Rough figures, taken from calculations and perturbed at random.

What does approximate HSE06 give for the binding energy (positive if they attract) (between neutral defects) of N_C-B_Si in 4H-carborundum? about 3.13 eV.
Method: approximate HSE06; property: binding energy (positive if they attract) (between neutral defects); structure: F on N's site next to a vacancy of Ga in wurtzite GaN (P63mc); value: 6.02 eV.
Within approximate HSE06, the binding energy (positive if they attract) (between neutral defects) for Zr_Y-Zr_Y in cubic yttrium sesquioxide (Ia-3, No. 206) comes to 0.40 eV.
Property: binding energy (positive if they attract) (between neutral defects); system: Sc_Hf-Sc_Hf in baddeleyite-type hafnium(IV) oxide; approximate HSE06 value: about 1.5 eV.
For a system consisting of Y_Zr-C_O in hafnium zirconate (Pc, No. 7, ordered alloy), the approximate HSE06 binding energy (positive if they attract) (between neutral defects) is 2.90 eV.
In this work, the binding energy (positive if they attract) (between neutral defects) for Zn_Si-Zn_Si in elemental silicon at the approximate HSE06 level is about 1.51 eV.
